Learned estimates of DFT results

Compound; Theory; Remark; W_sep (unrelaxed) [J m⁻²]
crystalline Nb3Hf/alumina gate stack; ML-r2SCAN meta-GGA; a learned potential made the glass; 3.33
largely disordered La3Pt/hafnium oxide gate stack; ML-r2SCAN meta-GGA; a learned potential made the glass; 3.60
largely disordered PtY on amorphous Al2O3 with 4.5 O/nm² between them; ML-r2SCAN meta-GGA; a learned potential made the glass; 3.28
Re3Y/silica gate stack; ML-r2SCAN meta-GGA; a learned potential made the glass; 2.32
crystalline Ag3Cu/alumina gate stack; ML-r2SCAN meta-GGA; a learned potential made the glass; 0.59
Bi3Ta on amorphous HfSiO4 with 7 O/nm² between them; ML-r2SCAN meta-GGA; a learned potential made the glass; 1.45
Zn3Pd/hafnium oxide gate stack; ML-r2SCAN meta-GGA; a learned potential made the glass; 0.98
Zr3Ga/hafnium oxide gate stack, interfacial oxygen 4.5 nm⁻²; ML-r2SCAN meta-GGA; a learned potential made the glass; 3.63
crystalline Mn3Cu/alumina gate stack; ML-r2SCAN meta-GGA; a learned potential made the glass; 1.80
crystalline Ag3Ta/hafnium silicate gate stack; ML-r2SCAN meta-GGA; a learned potential made the glass; 1.04
Cd3Al/zirconia gate stack, interfacial oxygen 2 nm⁻²; ML-r2SCAN meta-GGA; a learned potential made the glass; 2.32
largely disordered La3Ru/alumina gate stack; ML-r2SCAN meta-GGA; a learned potential made the glass; 3.56
Ru3Zr on amorphous SiO2; ML-r2SCAN meta-GGA; a learned potential made the glass; 1.69
Pt3Os/silica gate stack; ML-r2SCAN meta-GGA; a learned potential made the glass; 0.43
Al3Ca/alumina gate stack; ML-r2SCAN meta-GGA; a learned potential made the glass; 1.65
largely disordered LaY/hafnium oxide gate stack; ML-r2SCAN meta-GGA; a learned potential made the glass; 3.90